KFeTe2 (I-43m) was studied in ML-hybrid DFT (HSE06), where its ion-clamped dielectric constant equals 7.22.
Within ML-DFT (r2SCAN), the (110) surface of NbWSi4 (P4/mmm) is found to have a work function Φ of 4.07 eV.
Within ML-r2SCAN+rVV10 with HSE06 band edges, Tl(0001) on MoO3(100) (molybdite structure) is found to have an Ec − EF at the interface of 0.43 eV.
Within ML-r2SCAN with HSE06 band edges, a F substitutional on O (F_O) in perovskite LaRhO3 (in the growth that favours it most) (remark: further charges may be stable) is found to have a defect formation enthalpy with the Fermi energy at midgap of 1.30 eV.
Within ML-r2SCAN+rVV10 with HSE06 band edges, the cubic GaP (110)/cubic Mg3P2 (110) interface is found to have a valence-band edge of GaP above that of Mg3P2 of 0.81 eV.
R3m ZrCl2(0001) on F-43m AlAs(110) was studied in ML-r2SCAN+rVV10 (remark: this method failed a lab check), where its work of separation W_sep equals 0.16 J/m^2.
the cubic NaBr (100)/rhombohedral RbHoS2 (11-20) interface, coincidence cell 2 was studied in ML-r2SCAN+rVV10 with HSE06 band edges (remark: 4f levels left out), where its valence-band edge of NaBr above that of RbHoS2 equals -1.56 eV.
SrCaAg2P2 (P-3m1) was studied in ML-hybrid DFT (HSE06), where its ion-clamped dielectric constant equals 10.5.
Within ML-r2SCAN+rVV10, Ba3Hf2Zn2BiO11 (Pnma) is found to have an incompressibility of 142 GPa.
Cs3BiTe3 (C2/c) was studied in ML-r2SCAN+rVV10, where its E_f equals -0.97 eV/atom.
Yb7Fe4SiGe12 (P-3m1) was studied in ML-DFT (r2SCAN), where its E_f equals -0.51 eV/atom.
Within ML-r2SCAN+rVV10 with HSE06 band edges, zircon-type ZrSiO4 (110) contacted by hexagonal Zr5Si3 (10-10) (remark: this method failed a lab check) is found to have an Ec − EF at the interface of 1.36 eV.